Machine-learning estimates, not calculations

crystal & space group & system & functional & result \\
\hline
zincite (ZnO) & - & substitutional silicon on the zinc sublattice beside selenium on the oxygen site & ML-HSE06 & pair binding energy at total charge +2 -0.31 eV \\
c-Si & - & nearest-neighbour pair of the Be interstitial and Se occupying one Si site & ML-HSE06 & fixed-charge binding energy for Se_Si(0) + Be_i(0) → Se_Si–Be_i(0) 0.87 eV \\
wurtzite GaN & P63mc & Cd on Ga's site next to interstitial O & ML-HSE06 & reaction energy gain for Cd_Ga(0) + O_i(0) → Cd_Ga–O_i(0) 0.73 eV \\
diamond-cubic Ge & - & nearest-neighbour configuration of substitutional B on the Ge site and Sb occupying one Ge site & estimated HSE06 & binding energy for all-neutral constituents 1.09 eV \\
h-BN & P63/mmc & interstitial C next to interstitial Cu & ML-estimated HSE06 & binding energy (positive if they attract) (C_i(-1) + Cu_i(+1) → C_i–Cu_i(0)) 3.4 eV \\
zinc-blende SiGe & - & single Au atom replacing Si paired with substitutional Sb on the Si site at nearest-neighbour distance, an ordered alloy & estimated HSE06 & binding energy for E_F pinned at the conduction band's bottom 0.55 eV \\
4H-SiC & - & Li at an interstitial site and the N_i defect side by side & ML-estimated HSE06 & energy gain upon Li_i(+1) + N_i(0) → Li_i–N_i(+1) 0.97 eV \\
HfZrO4 & Pc & complex of W occupying one Hf site and the In_Hf substitutional defect at nearest-neighbour separation, an ordered alloy & estimated HSE06 & binding energy (positive if they attract) (In_Hf(-1) + W_Hf(-4) → In_Hf–W_Hf(-5)) -0.33 eV \\
HfO2 & Pca21 & aluminum atom occupying a hafnium site paired with an In_Hf substitution & ML-predicted HSE06 & defect-pair binding energy for Al_Hf(-1) + In_Hf(-1) → Al_Hf–In_Hf(-2) 0.01 eV \\
α-quartz SiO2 & P3221 & extra, interstitial Li atom beside a F interstitial & ML-estimated HSE06 & binding energy with pair and constituents neutral 6.88 eV \\
HfSiO4 & I41/amd & nearest-neighbour configuration of W on the Hf sublattice and substitutional B on the Hf site & ML-estimated HSE06 & binding energy evaluated at mid-gap 0.72 eV \\
monoclinic Ga$_{2}$O$_{3}$ & - & substitutional Cu on the Ga site neighboring a vanadium interstitial defect & ML-estimated HSE06 hybrid DFT & binding energy E$_{b}$ (positive = bound) for Cu$_\text{Ga}^{0}$ + vanadium$_\text{i}^{3+}$ → (Cu$_\text{Ga}$-vanadium$_\text{i}$)$^{3+}$ 0.9 eV \\
beta-Si3N4 & - & Hf on the Si sublattice adjacent to a single N vacancy & estimated HSE06 & complex binding energy for total charge +3 1.05 eV \\
crystalline InGaZnO4, with Ga and Zn ordered in rows & - & Nb_Ga substitutional defect directly beside the Cr interstitial & surrogate HSE06 & neutral-state association energy 0.38 eV \\
wurtzite AlN & - & Ca_Al-W_Al pair & ML-estimated HSE06 & neutral complex dissociation energy 3.59 eV \\
θ-Al2O3 & - & Na on Al's site next to interstitial F & ML-estimated HSE06 & binding energy for E_F pinned at the conduction band's bottom -0.45 eV \\
C & Fd-3m & N at a site normally held by C as a nearest neighbour of interstitial Cl & estimated HSE06 & charge-conserving binding energy for N_C(0) + Cl_i(0) → N_C–Cl_i(0) 3.5 eV \\
bixbyite Sc2O3 & - & Hf at a Sc site paired with a N_i interstitial & estimated HSE06 & binding energy of the pair in charge state 0 0.62 eV \\